Estimated by a model fitted to DFT

| Formula | Method | Remark | Work of separation [J/m²] |
|---|---|---|---|
| Fm-3m YSb(100) on Pm-3m TiRu(100) | estimated r2SCAN+rVV10 | - | 3.57 |
| Pm-3m MgAg(110) on P6422 TaSi2(10-11) | estimated r2SCAN+rVV10 | - | 2.2 |
| Pm-3m NbRh3(110) on top of Fd-3m germanium(110) | estimated r2SCAN+rVV10 | this method failed a lab check: work of separation | 4.62 |
| Pm-3n V3Sn(100) on top of P-3m1 Co2AlSi2(0001) | estimated r2SCAN+rVV10 | - | 3.6 |
| Fm-3m Cu(100) on Immm LiC(101) | estimated r2SCAN+rVV10 | this method failed a lab check: work of separation | 1.07 |
| Fm-3m yttrium dihydride (111) on top of P63/mmc Ta2GaC(0001) | estimated r2SCAN+rVV10 | - | 2.58 |
| P3121 IrGe4(10-11) on top of Pnnm copper diselenide (101) | estimated r2SCAN+rVV10 | - | 0.96 |
| Fm-3m Au(111) on F-43m CdSe(111)A | estimated r2SCAN+rVV10 | this method failed a lab check: work of separation | 1.1 |